# Learned estimates of DFT results for real and hypothetical materials (not simulated directly)

BaMgOSe [P-1, no. 2] / ML-r2SCAN / minimum lattice thermal conductivity: 0.578 W/(m K)
PtCoGe [P4/nmm] / ML-r2SCAN+rVV10 (remark: probably metallic, and in good metals electrons carry most of the heat) / minimum lattice thermal conductivity: 0.788 W/(m K)
CaCuPdSi₂ [I-4m2, no. 119] / ML-r2SCAN (remark: probably metallic, and in good metals electrons carry most of the heat) / minimum lattice thermal conductivity: 1.03 W/(m K)
Hf3GaN [Pm-3m] / ML-r2SCAN (remark: probably metallic, and in good metals electrons carry most of the heat) / minimum lattice thermal conductivity: 0.669 W/(m K)
CsMo₂O₃₆V₅W₆ [P-3, no. 147] / ML-r2SCAN+U / minimum lattice thermal conductivity: 0.84 W/(m K)
CuMnNiRu [F-43m, no. 216] / ML-r2SCAN (remark: probably metallic, and in good metals electrons carry most of the heat) / minimum lattice thermal conductivity: 1.17 W/(m K)
CuPtRuTa [Pmmm, no. 47] / ML-r2SCAN (remark: probably metallic, and in good metals electrons carry most of the heat) / minimum lattice thermal conductivity: 1.00 W/(m K)
Am₂O₃ [R-3c, no. 167] / ML-r2SCAN (remark: probably metallic, and in good metals electrons carry most of the heat) / minimum lattice thermal conductivity: 0.753 W/(m K)
O₄SrTe [P4/nbm, no. 125] / ML-r2SCAN / minimum lattice thermal conductivity: 0.93 W/(m K)
Al₃Ti₄V [I4/mcm, no. 140] / ML-r2SCAN (remark: probably metallic, and in good metals electrons carry most of the heat) / minimum lattice thermal conductivity: 1.33 W/(m K)
Ca2TiOF6 [Cc] / ML-r2SCAN / minimum lattice thermal conductivity: 1.20 W/(m K)
U4Co4GaAl [P4/m] / ML-r2SCAN (remark: probably metallic, and in good metals electrons carry most of the heat) / minimum lattice thermal conductivity: 0.629 W/(m K)
Ge₃Y₂ [C2/m, no. 12] / ML-r2SCAN (remark: probably metallic, and in good metals electrons carry most of the heat) / minimum lattice thermal conductivity: 0.707 W/(m K)
InSc₆Sn [P4/mmm, no. 123] / ML-r2SCAN (remark: probably metallic, and in good metals electrons carry most of the heat) / minimum lattice thermal conductivity: 0.780 W/(m K)
Ca₂Cu₉Sn₆Sr [P6/mmm, no. 191] / ML-r2SCAN (remark: probably metallic, and in good metals electrons carry most of the heat) / minimum lattice thermal conductivity: 0.665 W/(m K)
Cd₆NbW [P-6m2, no. 187] / ML-r2SCAN (remark: probably metallic, and in good metals electrons carry most of the heat) / minimum lattice thermal conductivity: 0.620 W/(m K)